Values estimated by a neural network:

1. orthorhombic Mn3B3Pb2O12 [Aem2]: ML-r²SCAN+U mdh* 4.5 m_0
2. K2BBiSe4 [P2/m]: ML-r²SCAN+rVV10 mdh* 1.98 m_0